| Compound | Space group | Method | E_form [eV atom⁻¹] |
|---|---|---|---|
| KMg3PTe2 | P42/mmc | ML-DFT-r2SCAN | -0.99 |
| Cs3LiBi4Mo4Se20 | Fmmm | ML-DFT-r2SCAN | -0.68 |
| Cr3Mg2Si3O11N | F222 | ML-DFT-r2SCAN | -2.62 |
| Ni8Ge | Cmcm | ML-DFT-r2SCAN | -0.07 |
| YCSb3 | Pbcm | ML-DFT-r2SCAN | -0.35 |
| Cr6Hf5Mo | Immm | ML-DFT-r2SCAN | 0.09 |
| MgZnBeS3 | P1 | ML-r2SCAN+rVV10 | -1.25 |
| LaSbTeO6 | P-31c | ML-DFT-r2SCAN | -1.98 |